# Output of a DFT surrogate for known or invented materials (not calculations)

[ML-r2SCAN] Fe71Na6B23 metallic glass (at.%) (remark: a learned potential made the glass): density = 6.63 g/cm3
[ML-r2SCAN] bcc Pt, dilute Ba impurity: E_sol relative to the pure solute element = 1.36 eV
[ML-r²SCAN+rVV10 with HSE06 band edges] 1L-α-In2Se3 (octahedral indium down)/aluminum(111) interface (remark: this method failed a lab check): electron injection barrier = -0.44 eV
[ML-r2SCAN] trigonal PtRu3SnCo3 (P3m1, No. 156): predicted VBM–CBM gap = 0.00 eV
[ML-HSE06+SOC] Zn0.8125Cd0.1875Se/Zn0.8125Cd0.1875S0.75Se0.25 on Ge(110) (remark: this method failed a lab check): conduction band offset Ec(Zn0.8125Cd0.1875S0.75Se0.25) − Ec(Zn0.8125Cd0.1875Se) = -0.01 eV
[ML-HSE06+SOC] Al0.125In0.875P/ZnS0.25Se0.4375Te0.3125 heterojunction (substrate: GaAs(001)) (remark: this method failed a lab check): valence band offset Ev(In0.875Al0.125P) − Ev(ZnS0.25Se0.4375Te0.3125) = 0.01 eV
[ML-PBEsol] Hf2Bi3Mo2N3 (Pmm2): ρ(300 K) = 26.8 μΩ cm
[an ML model of a dielectric-dependent hybrid+SOC] KNb0.25Ta0.75O3/Ca0.5Ba0.5SnO3 heterojunction (substrate: LaScO3(001)) (remark: this method failed a lab check): conduction band offset Ec(Ba0.5Ca0.5SnO3) − Ec(KTa0.75Nb0.25O3) = 0.06 eV